Zn3O(SO4)2 in P21/m, N-on-O substitution (N_O), at the chemical potential limit most favorable to the defect | ML-r²SCAN with HSE06 band edges (remark: further charges may be stable) | formation energy at the VBM for charge state 0: 3.86 eV
Sc2Ni3Rh10W in P212121 | ML-r2SCAN meta-GGA | spin-orbit-corrected cohesive energy E_coh: 5.52 eV/atom
rutile-type RuO2(100) on a PbFCl-type LaSF(001) substrate | ML-r²SCAN+rVV10 with HSE06 band edges (remark: this method failed a lab check) | p-type Schottky barrier height: 1.56 eV
La3AgSnSe7 in P63 | ML-r²SCAN+rVV10 shifted to the HSE06 gap | long-wavelength refractive index: 2.79
KGa3As2Se2 in P-4m2, at 300 K | ML-r2SCAN meta-GGA | phonon frequency below which 50% of the heat is carried: 62.2 cm^-1
MoIrB in P63mc | ML-r2SCAN meta-GGA | elastic tensor component C12: 240 GPa
Ca4Y2TaVO12 in P21/c | ML-r2SCAN meta-GGA | energy separation between the two highest valence bands: 0.001 eV
HfZrMnFeGe2 in Pmc21 | ML-r2SCAN meta-GGA | Fermi-level spin polarization magnitude: 6.3 %